Surrogate-model predictions

Crystal & Space group & Case & Method & Binding energy (positive if they attract) (Co_i(+1) + F_i(-1) → Co_i–F_i(0)) [eV] \\
\hline
4H-SiC & P63mc & interstitial Co next to interstitial F & ML-HSE06 & 0.95 \\